Neural-network predictions for known or invented materials (not calculations).

formula & theory & remark & static relative permittivity ε$_{r}$ \\
\hline
glassy Si$_{0.8}$Zr$_{0.2}$O$_{0.444}$N$_{1.037}$ & ML-DFT (r2SCAN) & a learned potential made the glass & 10.6 \\